Estimates, from a fitted model

Columns: ML-estimated band gap energy [eV]; ML-estimated formation enthalpy [eV/at.]; ML-estimated room-temperature thermal conductivity [W/(m K)]; ML-estimated melting temperature [K]; ML-estimated characteristic Debye temperature [kelvin]
Sn$_{0.94}$S$_{0.06}$O$_2$ = 3.92 -1.93 34.3 1889 520
Ba2InSbO6 = 3.08 -2.51 5.9 2087 480
Mn$_2$Ta$_4$H$_4$Br$_6$Se$_3$O$_4$ = 1.84 -1.30 1.78 921 180
BaLi2Te4Sn = 1.14 -1.03 1.11 1118 160
CN$_{0.94}$Br$_{0.06}$ = 4.29 0.47 32.5 749 470
La$_2$Ti$_2$Se$_2$O$_5$ = 1.28 -3.13 2.30 1833 340
AgNd2CuS4 = 2.16 -1.57 0.93 1479 270
CsCdInS$_3$ = 2.95 -1.02 1.01 1185 180
BaOF = 4.23 -3.19 2.18 1505 290
RbCu$_2$Te$_{0.98}$O$_{0.02}$S$_6$ = 1.81 -0.37 0.81 765 220
CsPSe$_2$O$_7$ = 4.92 -1.64 1.38 816 270
C$_{0.92}$N$_{0.08}$ = 2.10 0.06 68 1777 950
Na$_2$Zn$_3$Si$_2$S$_8$ = 3.72 -1.08 1.59 1118 290
Cl2CoO3Sb2 = 2.97 -1.31 1.65 855 220
RbGaO2 = 4.88 -2.14 4.24 1670 340
Li$_2$Te$_2$O$_7$ = 3.85 -1.52 5.3 1183 510
Gd$_2$O$_{17}$Sr$_6$Ti$_4$ = 3.68 -3.49 2.26 2183 480
CsErCdS$_3$ = 3.22 -1.67 1.10 1483 200
LiMg$_2$AlSe$_4$ = 4.00 -1.38 3.02 1354 270
Ge$_{0.95}$Si$_{0.05}$O$_2$ = 4.98 -2.00 12.2 1346 420
Rb$_4$Hf$_3$Se$_{14}$ = 1.92 -1.12 0.88 1099 170
Tl$_2$Mn$_2$Se$_7$ (No. 227) = 1.03 -0.44 0.81 882 170
MgN$_{1.97}$I$_{0.03}$H$_6$Cl$_2$ = 6.36 -0.87 2.22 601 360
GdTl0.15Cu2.85S3 = 1.67 -1.03 0.86 1350 270